Machine-learning estimates, not calculations

surrogate HSE06 predicts that the nearest-neighbour configuration of Mn on the Hf sublattice and the Ba-on-Hf substitution in baddeleyite-type HfO2 has an energy released by the reaction Ba_Hf(+1) + Mn_Hf(+1) → Ba_Hf–Mn_Hf(+2) of 0.66 eV.

surrogate HSE06 gives the F_N-Re_Ga pair in wurtzite GaN an energy lowering upon pairing, F_N(0) + Re_Ga(+1) → F_N–Re_Ga(+1) of 1.35 eV.

ML-r2SCAN predicts that migration of interstitial Lu in Si2N2O (Cmc21) (orthorhombic, charge +1) has a kinetic barrier to long-range diffusion of 1.14 eV.

surrogate HSE06 gives the Al_B-Sb_B complex in bulk hexagonal BN (remark: shallow levels aren't counted) a thermodynamic charge transition level (+1/0) from the valence band of 2.43 eV.

ML-r2SCAN gives the +3 state of interstitially diffusing In in CaF2 (fluorite-type) a migration barrier of 2.29 eV.

estimated HSE06 predicts that Pd substituting for Si paired with Pd on the Si sublattice at nearest-neighbour distance in diamond cubic Si (Fd-3m) has a binding energy associated with Pd_Si(0) + Pd_Si(+1) → Pd_Si–Pd_Si(+1) of 1.19 eV.

ML-r2SCAN predicts that C migration by the vacancy mechanism in GeO2 (P42/mnm) (rutile, on O's site, paired with a vacancy of O, charge 0) has a migration enthalpy of 2.82 eV.

ML-HSE06 predicts that a complex of the Cu interstitial and the H interstitial at nearest-neighbour separation in molybdenite (MoS2) (P63/mmc) (remark: shallow levels aren't counted) has a transition level above valence band (+2/0) of 0.32 eV.

ML-HSE06 gives a Mg atom occupying a Si site beside a C_Si substitution in β-Si3N4 (P63/m) (remark: shallow levels aren't counted) a +1/0 level relative to the VBM of 0.38 eV.

surrogate HSE06 gives F on O's site next to Sr on Al's site in sapphire (Al2O3) a binding energy (attraction positive) for F_O(+1) + Sr_Al(-1) → F_O–Sr_Al(0) of 1.1 eV.

surrogate HSE06 gives the Mn_Al-O_i complex in wurtzite AlN (P63mc) a binding energy (positive if they attract) (Mn_Al(-1) + O_i(-2) → Mn_Al–O_i(-3)) of -0.75 eV.

estimated HSE06 gives As on O's site next to Re on Be's site in wurtzite BeO (P63mc) (remark: shallow levels aren't counted) a -2/-4 level, VBM-referenced of 9.25 eV.

ML-HSE06 predicts that Mn migration by the interstitial mechanism in TiO2 (P42/mnm) (rutile, charge +4) has a migration barrier of 1.32 eV.

ML-HSE06 predicts that a complex of Cu occupying one Zr site and a single Te atom replacing O at nearest-neighbour separation in monoclinic ZrO2 has an energy released by the reaction Cu_Zr(-1) + Te_O(0) → Cu_Zr–Te_O(-1) of 2.86 eV.

ML-estimated HSE06 gives N on O's site next to P on O's site in β-Ga2O3 an energy gain upon N_O(+1) + P_O(+1) → N_O–P_O(+2) of 2.39 eV.

estimated HSE06 gives N at an interstitial site with F on the O sublattice as its nearest neighbour in zircon-type HfSiO4 a complex binding energy for total charge +3 of -0.63 eV.

ML-estimated HSE06 gives a complex of N replacing an O atom and Ti replacing a La atom in rhombohedral LaAlO3 (R-3c) (remark: shallow levels aren't counted) a transition level below conduction band (-1/-2) of 0.55 eV.

ML-predicted HSE06 gives substitutional Cl on the O sublattice next to a H_i interstitial in rock-salt MgO a neutral binding energy of 3.16 eV.

estimated HSE06 gives O at a site normally held by Ge next to Sn at a site normally held by Ge in SiGe, ordered as zinc blende (the real alloy is random) a binding energy of the 0 complex of 0.48 eV.

ML-estimated HSE06 predicts that a Ni_i interstitial beside an extra, interstitial hydrogen atom in cubic Sc2O3 (Ia-3) has a binding energy (positive if they attract) (H_i(+1) + Ni_i(+1) → H_i–Ni_i(+2)) of -0.16 eV.

surrogate HSE06 predicts that the Mo interstitial in charge state +3 in SnO (tetragonal) has a migration barrier of 1.24 eV.

surrogate r2SCAN gives the +4 state of C on interstitial sites in In2O3 (bixbyite) a long-range migration barrier of 1.77 eV.

estimated HSE06 predicts that the Sn-on-Si substitution in the first coordination shell of In on the C sublattice in 4H-SiC has a fixed-charge binding energy (q = 0) of 0.02 eV.

ML-predicted HSE06 predicts that Sc substituting for Sn as a nearest neighbour of B substituting for Sn in rutile SnO2 (remark: shallow levels aren't counted) has a location of ε(0/-1) above the valence band edge of 1.32 eV.